Estimates, from a fitted model

Table. ML-estimated fundamental band gap [eV].
As1 Rh1 Te1, 0.68
RhOF, 1.8
AgSbPbS$_{0.6}$Se$_{2.4}$, 1.0
Al4SiC3.8N0.2, 2.4
YbV$_{0.9}$As$_{0.1}$O$_4$, 3.8
KNb3WO11, 3.3
I12 Pb1 Rb4 Sn3, 1.3
Ba1 Nb2 O9 Pb3, 3.3
Cs10 Ge4 Hg4 S17, 2.8
Ge4 Ir4 Sn2 Sr1, 0.34
Dy1 K1 Te2, 2.3
Ga$_{1.13}$Al$_{0.87}$Se$_3$ (P6$_1$, no. 169), 2.7
CsMg3FeI10, 3.2
BaLaCuTe$_{2.95}$S$_{0.05}$, 1.5
Cu3LiSn1.99Zr0.01O6, 2.2
As3 Na6 Nd1 S7 Zn1, 2.3
As1 Ba1 Cu2 Se4, 1.6
ZnIn2TeS3, 2.3
B$_{0.9}$C$_{0.1}$N, 5.5
Zn0.7Sb0.3Ga0.1Se0.9, 1.5
Cd7 Ga3 Se19 Sm3 Y2, 2.0
Ba$_{0.08}$Ca$_{0.92}$Te, 3.6
Ag1 Br1 N2 Tl2, 1.7
In4 S7 Sn1, 2.0
CuAl0.2In0.8Te2, 1.2
CuAl$_{0.41}$Ga$_{0.59}$Te$_2$, 1.5
ClLaO2Sb, 3.1
Cd1 K1 Lu1 Se3, 2.5
Cr1 Lu2 O6, 2.3
Cu2 Eu1 Se4 Si1, 2.2
MgSc4O7, 6.0
Ag3 O10 Ru5 Zn1, 0.68